Approximate values from a learned model for materials that may not exist (not calculations).

crystal & space group & theory & result \\
\hline
orthorhombic Ag2AlS3 & No. 44 & ML-DFT-r2SCAN & estimated VBM–CBM gap 0.00 eV \\
monolayer PbI2 in contact with NbN(100) & - & ML-r²SCAN+rVV10 & unrelaxed work of adhesion 1.02 J m⁻² \\